These calculated values have been blurred a little, so none is exact.

Based on approximate DFT-HSE06, the segregation energy (from the interior of Si0.5Ge0.5) for Cu_i at the Si₀.₅Ge₀.₅/Si(001) heterointerface (1.69 x 10^14 cm^-2) (remark: another sort of site lies lower; the alloy is an ordered stand-in) is estimated at -0.26 eV.
Based on approximate PBE0, the transition level above valence band (-1/-2) for Al on the Si site next to Al on the Si site (AlSi–AlSi) in alpha-quartz SiO₂ (P3₂21) is estimated at about 3.64 eV.
If approximate DFT-r2SCAN is used for Pd alloyed with In (T = 550 K), the resulting segregation energy at the deepest site is about -0.42 eV.
The migration barrier (in all three dimensions) for interstitial vanadium diffusion in bixbyite Y₂O₃ (doubly positive, unpaired electrons: 3), according to approximate DFT-r2SCAN, is about 2.49 eV.
The table lists the approximate DFT-HSE06 binding energy (positive if they attract) (Cl_O(+1) + v_Al(-3) → Cl_O–v_Al(-2)) for Cl on the O site next to an Al vacancy (ClO–VAl) in alpha-Al₂O₃ (remark: Cl_O–v_Al can rearrange into a lower defect; v_Al can rearrange into a lower defect) as 2.34 eV.
We consider Nᵢ migration in orthorhombic NiSi, for which the approximate DFT-r2SCAN upper bound on the migration barrier (in all three dimensions) is 1.42 eV.
Property: binding energy (positive if they attract) (C_N(-1) + Ge_Si(-2) → C_N–Ge_Si(-3)); system: C on the N site next to Ge on the Si site (CN–GeSi) in beta-Si₃N₄ (remark: some electrons of C_N–Ge_Si(-3) may be the host's own); approximate DFT-HSE06 value: about -0.71 eV.
The segregation energy per defect obtained with approximate DFT-r2SCAN for a (10-15) grain boundary in Ru with S in hole 3 and C for its roomy atom is about -1.23 eV.
If approximate DFT-r2SCAN is used for Mg on the Hf site next to Sn on the Hf site (MgHf–SnHf) in baddeleyite-type HfO₂, the resulting transition level above valence band (0/-2) is 0.8 eV.
The predicted segregation energy at the deepest site for Ru in hcp Co at 450 K, using approximate DFT-r2SCAN, is -0.4 eV.
This section concerns Ag on the Zn site next to H in an interstitial position (Ag(Zn)–Hᵢ) in zincblende ZnS, whose binding energy (positive if they attract) (Ag_Zn(0) + H_i(+1) → Ag_Zn–H_i(+1)) in approximate DFT-r2SCAN is about 0.4 eV.
In the case of C on the O site next to Sr on the Hf site (CO–SrHf) in ferroelectric orthorhombic HfO₂ (remark: C_O–Sr_Hf(+5) has rearranged away from the named sites; C_O–Sr_Hf(+5) may not be converged; C_O–Sr_Hf(+4) has rearranged away from the named sites; C_O–Sr_Hf(+4) may not be converged), the transition level above valence band (+5/+4) from approximate PBE0 is about 0.76 eV.
According to approximate HSE06 + spin-orbit coupling, the electron barrier from the first layer into the second for the InAs₀.₄₃₇₅P₀.₅₆₂₅/In₀.₈₇₅Ga₀.₁₂₅P heterojunction on InP(110) equals 0.26 eV.
As for Fd-3m Lu₂Ti₂O₇ (110) on top of F-43m CdS (110), the work of separation with approximate r2SCAN+rVV10 comes out at about 0.2 J/m².
Applied to I4/mmm OsAl2(101) on Fm-3m HfO2(111), approximate r2SCAN+rVV10 with HSE06 band edges gives the valence offset (film less substrate) as 4.53 eV.
For In in place of Al or Ga at the interface of AlAs on GaAs(001) (0.78×10¹⁴ per cm²), we find the approximate DFT-r2SCAN segregation energy (from the interior of AlAs) to be about 0.05 eV.
The entry for Mg on the Ti site next to Nb on the Ti site (MgTi–NbTi) in anatase (TiO₂) records the approximate DFT-HSE06 binding energy (positive if they attract) (between neutral defects) as about 2.4 eV.
